Approximate values from a learned model for known or invented materials:

When AgPd2O3 [P-3m1] is calculated with ML-r²SCAN with spin–orbit coupling, the linear spin-splitting coefficient of the conduction band is 0.0000 eV Å. When KInO₂ [Pbca] is calculated with ML-r²SCAN with spin–orbit coupling, the linear spin-splitting coefficient of the conduction band is 0.0000 eV Å. When TlNb₃O₆(GeO₃)₂ [P6₃] is calculated with ML-r²SCAN with spin–orbit coupling, the linear spin-splitting coefficient of the conduction band is 0.1090 eV Å. When As₂S₃ [P-1] is calculated with ML-r²SCAN with spin–orbit coupling, the linear spin-splitting coefficient of the conduction band is 0.0000 eV Å. When CsMgYF₆ [Imma] is calculated with ML-r²SCAN with spin–orbit coupling, the linear spin-splitting coefficient of the conduction band is 0.0000 eV Å. We ran ML-r²SCAN with spin–orbit coupling on In3Ga4BiS12 [I4/mcm] and found that its linear spin-splitting coefficient of the conduction band is 0.0000 eV Å. When Ba₇H₉C₇F₉ [P-1] is calculated with ML-r²SCAN with spin–orbit coupling, the linear spin-splitting coefficient of the conduction band is 0.0000 eV Å. When BeNiPt₂O₆ [Cmmm] is calculated with ML-r²SCAN with spin–orbit coupling, the linear spin-splitting coefficient of the conduction band is 0.0000 eV Å. We ran ML-r²SCAN with spin–orbit coupling on Tl₂Ni₃F₈ [C2/m] and found that its linear spin-splitting coefficient of the conduction band is 0.0000 eV Å. We ran ML-r²SCAN with spin–orbit coupling on ZnScInSe4 [C2/c] and found that its linear spin-splitting coefficient of the conduction band is 0.0000 eV Å. We ran ML-r²SCAN with spin–orbit coupling on NaSiAg₃Sb₄O₁₄ [P2₁/m] and found that its linear spin-splitting coefficient of the conduction band is 0.0000 eV Å. We ran ML-r²SCAN with spin–orbit coupling on TaSbCoAl [F-43m] and found that its linear spin-splitting coefficient of the conduction band is 0.1180 eV Å.